ML estimates for materials that may not exist (not simulated directly)

Within ML-r²SCAN with HSE06's shift, amorphous La74Hf17B9 oxide (remark: a learned potential made the glass; this method failed a lab check) is found to have a predicted optical band gap (Tauc) of 5.2 eV.
Within ML-r²SCAN+rVV10 with HSE06 band edges, orthorhombic SrSn (010) on tetragonal CuAlS2 (101) (remark: this method failed a lab check) is found to have a ΦBn of 1.0 eV.